Neural-network predictions for known or invented materials

According to ML-r2SCAN+U+rVV10, Br4F2MoRb2 in #12 has a CBM effective mass of 16.7 m_0.
According to ML-HSE06 with spin-orbit coupling where it matters, over all directions, CaO7Rh2Sb2 in #2 has a CBM effective mass of 1.03 m_0.
At the ML-r2SCAN+rVV10 level, C5H11Cl3GaN in #2 shows a CBM effective mass of 1.27 m_0.
At the ML-r2SCAN+rVV10 level, TcICl3 in C2/m shows a CBM effective mass of 4.8 m_0.
At the ML-r2SCAN+rVV10 level, PaPtRbS3 in #63 shows a CBM effective mass of 14.0 m_0.
According to ML-r2SCAN+rVV10, AsGa3S6 in #160 has a CBM effective mass of 0.41 m_0.
At the ML-r2SCAN+rVV10 level, Cs2GeP2 in #72 shows a CBM effective mass of 1.19 m_0.
At the ML-DFT (r2SCAN) level, C2F4LuNd3 in #115 shows a CBM effective mass of 0.50 m_0.
According to ML-r2SCAN+U, BiHf7O16 in #1 has a CBM effective mass of 4.8 m_0.
According to ML-DFT (r2SCAN), Rb6Ge2PbS8 in Cc has a CBM effective mass of 2.19 m_0.
According to ML-r2SCAN+rVV10, AsBeGaTe in #156 has a CBM effective mass of 0.159 m_0.
At the ML-r2SCAN+rVV10 level, Br2ClFr3 in #164 shows a CBM effective mass of 0.35 m_0.
At the ML-DFT (r2SCAN) level, As2Ca2O7 in #92 shows a CBM effective mass of 0.52 m_0.
According to ML-DFT (r2SCAN), Cl2Cs2F4Te in #15 has a CBM effective mass of 2.17 m_0.
At the ML-r2SCAN+rVV10 level, BaBeSe2 in Pna21 shows a CBM effective mass of 0.70 m_0.
At the ML-r2SCAN+U level, O6SbTiYb in #102 shows a CBM effective mass of 27.1 m_0.
At the ML-HSE06 with spin-orbit coupling where it matters, over all directions level, Ge3O10SiSr2 in #4 (carriers: electrons) shows a CBM effective mass of 0.47 m_0.
According to ML-r2SCAN+rVV10, Cs2Si2Se5 in C2/c has a CBM effective mass of 1.04 m_0.
At the ML-r2SCAN+rVV10 level, Cs3S2TaTe2 in #62 shows a CBM effective mass of 1.81 m_0.
At the ML-DFT (r2SCAN) level, Al3As6CsO20 in #41 shows a CBM effective mass of 0.53 m_0.
According to ML-r2SCAN+rVV10, C7H17NO7S in #2 has a CBM effective mass of 1.56 m_0.
According to ML-DFT (r2SCAN), MnNa3O3Se in #161 has a CBM effective mass of 8.4 m_0.
According to ML-r2SCAN+rVV10, AuMgRbS2 in #155 has a CBM effective mass of 0.50 m_0.
According to ML-DFT (r2SCAN), Cr3Na2O10 in #15 has a CBM effective mass of 12.2 m_0.
At the ML-DFT (r2SCAN) level, AlBa3Ca3Cs6F21 in #2 shows a CBM effective mass of 0.52 m_0.
At the ML-r2SCAN+rVV10 level, C2H8I3NSn in #33 shows a CBM effective mass of 1.01 m_0.
At the ML-r2SCAN+U level, CaCr4Cu3O12 in #204 shows a CBM effective mass of 4.7 m_0.
According to ML-r2SCAN+U, CoF6GaNa in #163 has a CBM effective mass of 29 m_0.
According to ML-HSE06 with spin-orbit coupling where it matters, over all directions, Ga2O5Si in #63 has a CBM effective mass of 0.36 m_0.
At the ML-DFT (r2SCAN) level, NaO6ReSi in #4 shows a CBM effective mass of 8.4 m_0.
According to ML-r2SCAN+rVV10, C12H11ClN4O2Pt in C2/m has a CBM effective mass of 4.4 m_0.
According to ML-r2SCAN+U, PdScMoF6 in P-31c has a CBM effective mass of 15.7 m_0.